| formula | symmetry | system | theory | remark | result |
|---|---|---|---|---|---|
| face-centered cubic platinum | - | dilute Ba impurity | ML-DFT (r2SCAN) | - | ΔH_sol (elemental solute reference) 1.43 eV |
| CdGa2Se2 | R-3m | - | ML-DFT (r2SCAN) | without LO-TO splitting | highest phonon wavenumber at q = 0 (without LO–TO splitting) 246 1/cm |
| Hf9GeAs8 (11-20) surface | P-6m2 | - | ML-r2SCAN+rVV10 | - | workfunction 3.96 eV |
| β-(Al0.125Ga0.875)2O3/β-(Al0.375Y0.625)2O3 interface, coherently strained to (001)-oriented β-Al0.75In0.25GaO3 | - | - | an ML model of a dielectric-dependent hybrid + spin-orbit coupling | this method failed a lab check | conduction-band offset (β-Al0.75Y1.25O3 minus β-Al0.25Ga1.75O3) 1.85 eV |
| Ge0.53Sc0.38Ti0.09O1.81 glass | - | - | ML-DFT (r2SCAN) | a learned potential made the glass | energy of formation per atom -2.71 eV atom⁻¹ |
| Pb0.95Bi0.05O1.025 glass | - | - | ML-r2SCAN+rVV10 | a learned potential made the glass | Young modulus 29.9 GPa |
| amorphous Ti55B31Al14 | - | - | ML-DFT (r2SCAN) | a learned potential made the glass | dens. 4.19 g/cm3 |
| RbTiAsSe | R3m | - | ML-DFT (r2SCAN) | - | heat of formation -1.08 eV atom⁻¹ |